Surrogate-model predictions

SrMg2As2(10-11) on tetragonal GeO2(100) / ML-r²SCAN+rVV10 / work of separation 0.7 J/m²
hexagonal GaN(10-10) on AgGaS2(101) / ML-r²SCAN+rVV10 / work of separation 1.3 J/m²
MnIr(110) on MgGeO3(110) / ML-r²SCAN+rVV10 (remark: this method failed a lab check: work of separation) / work of separation 1.3 J/m²
Mg2Ge(110) on Ag2MoO4(110) / ML-r²SCAN+rVV10 / work of separation 2 J/m²
Mo2N(100) on Tm(10-10) / ML-r²SCAN+rVV10 / work of separation 3.4 J/m²
YCu5(10-10) on YGe(001) / ML-r²SCAN+rVV10 / work of separation 2.3 J/m²
hexagonal CdSe(10-10) on cubic GeTe(111) / ML-r²SCAN+rVV10 / work of separation 0.7 J/m²
P-6m2 MoC(11-20) on P213 PdGa(100) / ML-r²SCAN+rVV10 / work of separation 3.3 J/m²
Y2SiO5(001) with a Mg(0001) overlayer / ML-r²SCAN+rVV10 (remark: this method failed a lab check: a work of adhesion's change between two substrates) / work of separation 0.8 J/m²
PtP2(100) on ZnGa2O4(100) / ML-r²SCAN+rVV10 / work of separation 2.4 J/m²
Ta(110) on TaB(111) / ML-r²SCAN+rVV10 / work of separation 5.2 J/m²
hexagonal C(0001) on cubic CdS(111)A / ML-r²SCAN+rVV10 (remark: this method failed a lab check: work of separation) / work of separation 0.3 J/m²
cubic C(111) on Pd3P2S8(0001) / ML-r²SCAN+rVV10 / work of separation 1.2 J/m²
P4/mmm FePd(001) on P21212 Pd7Se4(010) / ML-r²SCAN+rVV10 / work of separation 3.2 J/m²
NiSb(10-11) on IrAs3(100) / ML-r²SCAN+rVV10 (remark: this method failed a lab check: work of separation) / work of separation 2 J/m²
TaGe2(10-10) on PbS(110) / ML-r²SCAN+rVV10 (remark: this method failed a lab check: work of separation) / work of separation 1.4 J/m²
GaAsO4(0001) on Ba3P2O8(0001) / ML-r²SCAN+rVV10 / work of separation 1.2 J/m²
Mg(10-10) on Ti6Ge5(110) / ML-r²SCAN+rVV10 / work of separation 1.9 J/m²
MnIr(112) on RuSi(110) / ML-r²SCAN+rVV10 (remark: this method failed a lab check: work of separation) / work of separation 4.2 J/m²
Cu6Sn5(110) on Rh(111) / ML-r²SCAN+rVV10 / work of separation 3.3 J/m²
Fd-3m Ti2C(100) on R-3m Y2C(0001) / ML-r²SCAN+rVV10 / work of separation 2.3 J/m²
Be(0001) on W2B(101) / ML-r²SCAN+rVV10 / work of separation 4.6 J/m²
MgWO4(−111) with a W(110) overlayer / ML-r²SCAN+rVV10 (remark: this method failed a lab check: a work of adhesion's change between two substrates) / work of separation 1.9 J/m²
PrB6(111) on K3As(10-10) / ML-r²SCAN+rVV10 (remark: this method failed a lab check: work of separation) / work of separation 0.7 J/m²